Predictions of a model fitted to DFT for materials that may not exist.

NbErMg2O6 (C2/m, no. 12) was studied in ML-DFT-r2SCAN, where its hole effective mass equals 2.1 m_0.
Gd$_2$CrSbO$_7$ (Imma, #74) was studied in ML-DFT-r2SCAN, where its hole effective mass equals 2.1 m_0.
Fe2IrBr8 (Cm) was studied in ML-r2SCAN+U+rVV10, where its hole effective mass equals 7 m_0.
Within ML-DFT-r2SCAN, Sr$_8$HfZrTi$_3$Mn$_3$O$_{24}$ (P$\bar{4}$, #81) is found to have a hole effective mass of 2.0 m_0.
Within ML-DFT-r2SCAN, Na2Lu3(TeO3)4I3 (P2/c) is found to have a hole effective mass of 1.3 m_0.
C$_{24}$H$_{24}$CoN$_6$O$_4$ (P$\bar{1}$, #2) was studied in ML-r2SCAN+rVV10, where its hole effective mass equals 21 m_0.
GaTiI$_4$ (C2/m, #12) was studied in ML-r2SCAN+U+rVV10, where its hole effective mass equals 0.6 m_0.
RbMgCl3·6H2O (C2/c) was studied in ML-DFT-r2SCAN, where its hole effective mass equals 11 m_0.
Within ML-r2SCAN+rVV10, C$_{12}$H$_{21}$N$_2$LiS (P$\bar{1}$, #2) is found to have a hole effective mass of 13 m_0.
RbVP$_2$S$_7$ (C2, #5) was studied in ML-DFT-r2SCAN, where its hole effective mass equals 7 m_0.
Within ML-r2SCAN, averaged at 300 K, over all directions, RbSO2Br (I-42d, no. 122) is found to have an avg. m$_h$* of 2.3 m_0.
Within ML-DFT-r2SCAN, BiAuOS (P4/nmm) is found to have a hole effective mass of 0.6 m_0.